Estimated by a model fitted to DFT

Calculations on Fm-3m Cu(100) on R-3c IrF3(0001) with ML-predicted r²SCAN+rVV10 (remark: this method failed a lab check: work of separation) yield a work of separation (WoS) of 2.3 J m⁻².
Calculations on R-3m Ti5Al2C3(0001) on Fm-3m Rb2S(110) with ML-predicted r²SCAN+rVV10 (remark: this method failed a lab check: work of separation) yield a work of separation (WoS) of 1.1 J m⁻².
With ML-predicted r²SCAN+rVV10, we obtain for the K2Se(110)/SrCeN2(10-14) interface a work of separation (WoS) of 0.7 J m⁻².
With ML-predicted r²SCAN+rVV10, we obtain for P4/nmm Ba2OTe(001) on P4/mmm TlAlF4(001) a work of separation (WoS) of 0.3 J m⁻².